README: all listed values are machine-learned estimates of what the stated method would give and should not be cited as calculations or measurements. Some random noise has been added.

In this work, the binding energy (drop in energy from two distant neutral defects to one neutral pair) for the nearest-neighbour configuration of one Al atom in an interstitial position and one B atom in place of a host Mo atom in bulk 2H-MoS2 at the ML-HSE06 level is 2.7 eV.
The ML-r2SCAN+rVV10 number for the work of separation (relaxed separated slabs minus the joined interface, per unit area, with the impurity on its preferred side) of an interface holding H at a dose of 1.3e15 cm^-2 between Ru(0001) and HfO2(001) (tetragonal zirconia structure) (remark: this method failed a lab check: a work of adhesion's change between two substrates) is 0.5 J/m².
The ML-r2SCAN+rVV10 functional places the relaxed work of separation (cost per unit area of detaching the film, with the impurity on the more favourable face) for Au(111) on rock salt-type VC(001) with C at a dose of 8.2e14 cm^-2 between them (remark: this method has passed no lab check, and failed one on pairs that react) at 0.9 J/m².
Next is the Mn interstitial directly beside an interstitial Ru atom in SiGe, ordered as zinc blende (the real alloy is random), where ML-HSE06 puts the binding energy (drop in energy from two distant neutral defects to one neutral pair) at 1.0 eV.
Based on ML-r2SCAN+rVV10, the work of separation (relaxed separated slabs minus the joined interface, per unit area, with the impurity on its preferred side) for Sr(001) bonded to ZrC(001) (rock salt structure) with H at 10.4 atoms per nm² in between (remark: this method has passed no lab check, and failed one on pairs that react) is estimated at about 0.8 J/m2.
For the interface between W(110) and orthorhombic perovskite-type LaScO3(100) containing S impurities at 1.1e15 cm⁻² (remark: not checked against measurements), the relaxed work of separation expected from ML-r2SCAN is about 0.1 J/m².
For substitutional Sr and the Y_Ge substitutional defect side by side in germanium, the neutral-pair binding energy expected from ML-HSE06 is 2.34 eV.
In ML-HSE06, the defect-pair binding energy (all species neutral, positive for attraction) associated with SnO2 (P42/mnm) containing the As_O substitutional defect and an interstitial W atom as nearest neighbours is about 2.38 eV.
Density functional theory with ML-HSE06 puts the defect-defect binding energy for SiGe (F-43m) containing the Au_i defect and a single P atom replacing Si as nearest neighbours (remark: all defects neutral) at 0.9 eV.
In the case of a vacant site bordered by two C and two Ga in substitutional positions in Si (Fd-3m), the total complex binding energy (summed formation energies of the neutral constituents minus that of the neutral cluster) from ML-HSE06 is about 3.5 eV.
In the ML-r2SCAN description of an interface between Mo (bcc) and Si(111) containing C occupying one Si site (remark: an idealized interface), the segregation energy (dopant energy at the best interface site minus that inside the semiconductor) is 0.0 eV.
For a single Cl atom replacing S in the first coordination shell of Cl occupying one S site in monolayer MoS2, the neutral complex binding energy expected from ML-HSE06 is about 1.0 eV.
Turning to In occupying one Si site located at the Si(111)/Mg2La boundary (remark: an idealized interface), the ML-r2SCAN interfacial segregation energy amounts to -1.7 eV.
In this work, the binding energy of the added interstitial for the Fe interstitial attached to a monovacancy with three S substituted in its first shell in silicon (remark: all defects neutral) at the ML-HSE06 level is 1.5 eV.
When the Co(0001)/ThO2(111) (fluorite structure) junction incorporating 7.4e14 B atoms per square centimetre (remark: this method failed a lab check: a work of adhesion's change between two substrates) is treated with ML-r2SCAN+rVV10, the work of adhesion (energy per area to part the interface into relaxed surfaces, leaving the impurity where the energy is lower) is about 1.58 J/m².
System: the first-neighbour pair formed by a substitutional Zn atom and one Mo atom in an interstitial position in silicon; functional: ML-HSE06; association energy (energy released on pairing, with all species neutral): 2.3 eV.
